compound & theory & remark & E$_{form}$ [eV/atom] \\
\hline
a-(MgO)$_{0.62}$(ZrO$_{2}$)$_{0.38}$ & ML-r2SCAN+rVV10 & a learned potential made the glass & -3.25 \\
a-Y$_{40}$Sb$_{31}$S$_{29}$ & ML-r2SCAN+rVV10 & a learned potential made the glass & -1.30 \\
a-(MgO)$_{0.503}$(HfO$_{2}$)$_{0.354}$(Ga$_{2}$O$_{3}$)$_{0.143}$ & ML-r2SCAN+rVV10 & a learned potential made the glass & -2.99 \\
a-(Al$_{2}$O$_{3}$)$_{0.75}$(Y$_{2}$O$_{3}$)$_{0.17}$(La$_{2}$O$_{3}$)$_{0.08}$ & ML-r2SCAN+rVV10 & a learned potential made the glass & -3.40 \\